CuGaTe₂(110)/cubic La₂O₃(110) interface; ML-r²SCAN+rVV10; dipole-induced potential shift at the interface 2.32 eV
HfN(100)/SrSiO₃(101̄) interface; ML-r²SCAN+rVV10; dipole-induced potential shift at the interface -0.13 eV
W₂C(101)/AgIn₅Se₈(001) interface; ML-r²SCAN+rVV10; dipole-induced potential shift at the interface -0.96 eV
Cu₂ZnGeSe₄(001)/Cu₂CdGeSe₄(001) interface; ML-r²SCAN+rVV10; dipole-induced potential shift at the interface 0.07 eV
TiN(100)/Pb₂ZrTiO₆(110) [perovskite (100)] interface; ML-r²SCAN+rVV10; dipole-induced potential shift at the interface -0.18 eV
Pnnm CuSe2(010) on Pn-3m Cu2O(110); ML-r²SCAN+rVV10; dipole-induced potential shift at the interface 0.68 eV
cubic HfO₂(111)/Si₂CN₄(100) interface; ML-r²SCAN+rVV10; dipole-induced potential shift at the interface -0.99 eV
F-43m CuI(100) on Fm-3m PbPo(111); ML-r²SCAN+rVV10; dipole-induced potential shift at the interface 1.18 eV
K(110)/InGa₃N₄(010) [wurtzite (11-20)] interface; ML-r²SCAN+rVV10; dipole-induced potential shift at the interface -1.68 eV
V₂O₅(001)/K₂PtS₂(001) interface; ML-r²SCAN+rVV10; dipole-induced potential shift at the interface 4.36 eV
KNbO₃(010)/Bi₂In₄S₉(001) interface; ML-r²SCAN+rVV10; dipole-induced potential shift at the interface -0.89 eV
F-43m TiNiSn(110) on P-3m1 SrMg2Sb2(10-11); ML-r²SCAN+rVV10; dipole-induced potential shift at the interface 1.35 eV
P42/mnm TaO2(100) on P63mc ZnO(11-20); ML-r²SCAN+rVV10; dipole-induced potential shift at the interface 0.43 eV
NbP(001)/CaTiO₃(001) interface; ML-r²SCAN+rVV10; dipole-induced potential shift at the interface 0.66 eV
Rb₂S₃(010)/PbBr₂(100) interface; ML-r²SCAN+rVV10; dipole-induced potential shift at the interface -1.95 eV
AuBr(001)/NiO(100) interface; ML-r²SCAN+rVV10; dipole-induced potential shift at the interface -0.24 eV
BaF₂(110)/SrTa₂O₆(101) interface; ML-r²SCAN+rVV10; dipole-induced potential shift at the interface -1.05 eV
Ti₃SiC₂(0001)/MoSe₂(0001) interface; ML-r²SCAN+rVV10; dipole-induced potential shift at the interface 0.21 eV
Sb₂S₃(101)/SbI₃(0001) interface; ML-r²SCAN+rVV10; dipole-induced potential shift at the interface 0.13 eV
InGaSb₂(100) [zincblende (110)]/CaF₂(111) interface; ML-r²SCAN+rVV10; dipole-induced potential shift at the interface 0.70 eV
I41/amd Mg2NF(101) on P4/nmm LiOH(001); ML-r²SCAN+rVV10; dipole-induced potential shift at the interface 1.54 eV
MgTiO₃(101̄4)/TlAgTe(100) interface; ML-r²SCAN+rVV10; dipole-induced potential shift at the interface 0.35 eV
ScAuSn(110)/ferroelectric orthorhombic ZrO₂(100) interface; ML-r²SCAN+rVV10; dipole-induced potential shift at the interface 0.08 eV
BaMoO₃(100)/BaSnO₃(110) interface; ML-r²SCAN+rVV10; dipole-induced potential shift at the interface -1.26 eV
SnTe(111)/SrCaSi(100) interface; ML-r²SCAN+rVV10; dipole-induced potential shift at the interface 1.86 eV
TbMg(110)/LaYO₃(110) interface; ML-r²SCAN+rVV10; dipole-induced potential shift at the interface 2.85 eV
ZrTe₂(0001)/CaSnF₆(011̄2) interface; ML-r²SCAN+rVV10; dipole-induced potential shift at the interface 0.20 eV
PtSe₂(0001)/HfS₂(0001) interface; ML-r²SCAN+rVV10; dipole-induced potential shift at the interface -0.20 eV
Pnma IrGe(011) on P-421m BaTe3(001); ML-r²SCAN+rVV10; dipole-induced potential shift at the interface -0.20 eV
Pnma LaFeO3(100) on R3m BaTiO3(11-20); ML-r²SCAN+rVV10; dipole-induced potential shift at the interface 0.27 eV
CdTe(111)B/monoclinic Ga₂O₃(100) interface; ML-r²SCAN+rVV10; dipole-induced potential shift at the interface 0.36 eV
NiF₂(100)/GdNbO₄(010) interface; ML-r²SCAN+rVV10; dipole-induced potential shift at the interface 0.99 eV